A fitted model's guesses for possibly hypothetical materials:

We ran ML-HSE06 + spin-orbit coupling on a Zn0.4375Cd0.5625Se/Al0.9375Ga0.0625Sb heterostructure on InP(001) (remark: this method failed a lab check) and found that its VBO (Zn0.4375Cd0.5625Se − Al0.9375Ga0.0625Sb) is -1.43 eV.

When a-Y<sub>2</sub>O<sub>3</sub>-ZrO<sub>2</sub>-MgO (29.9 mol% ZrO<sub>2</sub> and 12.6 mol% MgO, balance Y<sub>2</sub>O<sub>3</sub>) is calculated with ML-r2SCAN with HSE06's shift (remark: a learned potential made the glass; this method failed a lab check), the predicted Tauc-plot optical bandgap is 5.29 eV.

When tetragonal Sm2P2O7F2 (I-42d) is calculated with ML-r²SCAN (remark: without LO-TO splitting), the top zone-centre optical mode is 1128 cm^-1.

When monoclinic sodium strontium bismuth oxide (Na2Sr8Bi8O21) (C2/m) is calculated with ML-r²SCAN (remark: without LO-TO splitting), the top zone-centre optical mode is 659 cm^-1.

We ran ML-r2SCAN+rVV10 with HSE06 band edges on the cubic CuI(110)/tetragonal BAsO4(100) heterojunction, fit 2 and found that its VBO (CuI − BAsO4) is 5.76 eV.

When orthorhombic Rb2GaO2(OH) (Pnma) is calculated with ML-r²SCAN, the hole effective mass mh* is 11.4 m_0.

When the (102) surface of Zn2AsBr (I-42d) is calculated with ML-r2SCAN+rVV10, the surface energy σ is 0.49 J/m2.

When the (013) face of orthorhombic BaIr intermetallic (Pnma) is calculated with ML-r²SCAN, the WF is 2.40 eV.

When a GaAs0.3125Sb0.6875/In0.25Al0.75As heterostructure on InP(110) is calculated with ML-HSE06 + spin-orbit coupling (remark: this method failed a lab check), the CBO (In0.25Al0.75As − GaAs0.3125Sb0.6875) is 0.13 eV.

When melt-quenched amorphous Ga39Ge18Sb9Te34 (at.%) is calculated with ML-r2SCAN+D3 (remark: a learned potential made the glass), the predicted Eg excluding tail states is 1.29 eV.

When Sr4Be6SnSi (P-6m2) is calculated with ML-r2SCAN+rVV10, the predicted band gap Eg is 0.00 eV.

When a missing selenium atom in hexagonal W3GeSe8 (P-6m2) is calculated with ML-HSE (remark: further charges may be stable), the acceptor level (−1/0) above Ev is 0.84 eV.

When CsLiPuCl6 (P-31c) is calculated with ML-r2SCAN+rVV10, the hole effective mass mh* is 15.5 m_0.

We ran ML-r²SCAN on the (111) face of tetragonal Cu4O3(O2) (P-4m2) and found that its surface energy σ is 0.75 J/m2.

When orthorhombic calcium bismuth oxide (Ca4Bi6O13) (Amm2) (calculated at 300 K) is calculated with ML-r²SCAN, the isotopically pure lattice thermal conductivity is 1.60 W m⁻¹ K⁻¹.

When Ni(111) on SrF2(110) (fluorite structure) is calculated with ML-r2SCAN+rVV10 with HSE06 band edges, the n-SBH is 3.96 eV.

When the (100) face of orthorhombic scandium rhodium selenide (Sc4RhSe3) (Cmcm) is calculated with ML-r²SCAN, the surface energy σ is 0.72 J/m2.

We ran ML-r²SCAN on orthorhombic nickel cobalt selenide (Ni2CoSe4) (Imma) and found that its predicted band gap Eg is 0.00 eV.

When a Si0.46875Ge0.53125/Si0.28125Ge0.59375Sn0.125 heterostructure on Si(001) is calculated with ML-HSE06 + spin-orbit coupling (remark: this method failed a lab check), the CBO (Si0.28125Ge0.59375Sn0.125 − Si0.46875Ge0.53125) is -0.02 eV.

When triclinic C16H23NO8 (P1) is calculated with ML-r²SCAN, the predicted band gap Eg is 4.10 eV.

We ran ML-HSE on V on Co's site in CoVO4 (I41/a) (remark: further charges may be stable) and found that its donor level (0/+1) above Ev is 1.96 eV.

We ran ML-r²SCAN on cubic thallium tantalum selenide (Tl3TaSe4) (I-43m) and found that its me* is 0.95 m_0.

When the (011) face of orthorhombic CaCu2Ga intermetallic (Pnma) is calculated with ML-r²SCAN, the WF is 2.63 eV.

When triclinic Ga9Sb8N (P1) is calculated with ML-HSE, the predicted band gap Eg is 0.19 eV.

We ran ML-r²SCAN on a largely disordered Sc3Ni/a-HfO2 stack, with 2 O/nm² at the interface (remark: a learned potential made the glass) and found that its work of separation W_sep without relaxation is 4.31 J/m2.

When melt-quenched amorphous (SiO2)0.753(Al2O3)0.176(MgO)0.071 is calculated with ML-r²SCAN (remark: a learned potential made the glass), the low-frequency dielectric constant is 5.05.

We ran ML-DD-RSH-CAM on Si on Al's site in GaAl3N4 (Cm) (remark: further charges may be stable) and found that its donor level (0/+1) above Ev is 5.69 eV.

When the (11-1) surface of NaGaH3 (P21/c) is calculated with ML-r²SCAN, the surface energy σ is 0.22 J/m2.

We ran ML-r2SCAN+rVV10 on a half-Heusler LiZnN(110)/cubic RuAl(100) stack (remark: this method failed a lab check) and found that its interface separation energy is 3.70 J/m2.

When the (101) face of triclinic lanthanum aluminum boride (LaAl2B28) (P1) is calculated with ML-r²SCAN, the ionization potential (IP) is 4.37 eV.

When ErPt2 deposited on β-Ga2O3(100) is calculated with ML-r2SCAN with HSE06 band edges (remark: this method failed a lab check; 4f levels left out), the n-SBH is 0.24 eV.

We ran ML-r2SCAN+rVV10 on melt-quenched amorphous (SiO2)0.68(HfO2)0.21(TiO2)0.11 (remark: a learned potential made the glass) and found that its gravimetric density is 3.63 g/cm3.